Surrogate-model predictions

BaO(001) (rock salt structure) with a Ni(001) overlayer / estimated r²SCAN+rVV10 (remark: this method failed a lab check: a work of adhesion's change between two substrates) / ideal work of separation 1.13 J/m2
Cu2ZnGeSe4(001) (I-42m) with a Cr5B3(001) (I4/mcm) overlayer / estimated r²SCAN+rVV10 (remark: this method failed a lab check: work of separation) / ideal work of separation 3.39 J/m2
Pd7Se4(110) (P2_12_12) with an IrSi(010) (Pnma) overlayer / estimated r²SCAN+rVV10 / ideal work of separation 2.82 J/m2
BaMg2P2(10-11) (P-3m1) with a V3B4(001) (Immm) overlayer / estimated r²SCAN+rVV10 (remark: this method failed a lab check: work of separation) / ideal work of separation 1.55 J/m2
Ti3SiC2(0001) (P6_3/mmc) with a LaRh2(111) (Fd-3m) overlayer / estimated r²SCAN+rVV10 / ideal work of separation 3.95 J/m2
InTe(111) (Fm-3m) with a Ta3B2(100) (P4/mbm) overlayer / estimated r²SCAN+rVV10 / ideal work of separation 2.15 J/m2
SrF2(110) (fluorite structure) with a Mo(110) overlayer / estimated r²SCAN+rVV10 (remark: this method failed a lab check: a work of adhesion's change between two substrates) / ideal work of separation 0.47 J/m2
NbB(111) (CrB structure) with a Pd(001) overlayer / estimated r²SCAN+rVV10 (remark: this method has passed no lab check, and failed one on pairs that react) / ideal work of separation 4.8 J/m2
P63/mmc MnBi(10-10) on Pm-3m PdCu3(110) / estimated r²SCAN+rVV10 / ideal work of separation 2 J/m2
Fm-3m Pd(100) on P63/mmc MoSe2(0001) / estimated r²SCAN+rVV10 (remark: this method failed a lab check: work of separation) / ideal work of separation 1.51 J/m2
BaF2(110) (Fm-3m) with a GeTe(11-20) (R3m) overlayer / estimated r²SCAN+rVV10 / ideal work of separation 0.28 J/m2
CoSi2(110) (Fm-3m) with a NbIr3(110) (Pm-3m) overlayer / estimated r²SCAN+rVV10 / ideal work of separation 5.27 J/m2
KCl(100) (Fm-3m) with a NbRh3(100) (Pm-3m) overlayer / estimated r²SCAN+rVV10 (remark: this method failed a lab check: work of separation) / ideal work of separation 0.6 J/m2
Bi2Te2S(0001) (R-3m) with a C(0001) (P6_3/mmc) overlayer / estimated r²SCAN+rVV10 (remark: this method failed a lab check: work of separation) / ideal work of separation 0.3 J/m2
ZnAl2Te4(100) (I-4) with a ScPt3(100) (Pm-3m) overlayer / estimated r²SCAN+rVV10 (remark: this method failed a lab check: work of separation) / ideal work of separation 2.12 J/m2
TlI(010) (Cmcm) with a LaBr3(10-10) (P6_3/m) overlayer / estimated r²SCAN+rVV10 / ideal work of separation 0.23 J/m2